Estimates, from a fitted model

For each compound: ML-estimated band gap energy [electron volts]; ML-estimated Debye temperature [K]; ML-estimated atomic volume [Å³]
Sr$_4$SeN$_4$O (#11) | 1.6, 300, 19.48
Rb$_2$GeAs$_2$ | 1.3, 160, 33.3
Cu$_2$GaCsSe$_4$ | 1.4, 190, 26.0
CeSeF | 2.1, 300, 20.5
Si3Se0.32N3.68 | 5.3, 830, 11.76
trigonal CeRb₂I₃Cl₃ (P-3m1) | 2.8, 130, 39.2
Li$_2$Pd$_3$(TeO$_3$)$_4$ | 2.1, 250, 14.52
Sc₂HgS₄ | 1.7, 260, 21.9
NaHf$_2$As$_3$O$_{12}$ | 5.1, 390, 15.04
AlSe$_7$IF$_6$ | 2.3, 170, 22.8
Pt0.3Ti0.7O2 | 2.0, 560, 10.58
Sr$_3$YTl$_7$O$_{14}$ | 2.0, 280, 14.60
Fe0.08In0.92GaZn2O5 | 3.1, 440, 11.74
C8H22N1.99S0.01OTa2Cl8 (P21/c) | 3.1, 220, 12.60
H$_6$PtCN$_3$F$_4$ | 3.2, 260, 9.97
CdCr1.88Ni0.12S4 (Fd-3m) | 1.5, 300, 19.06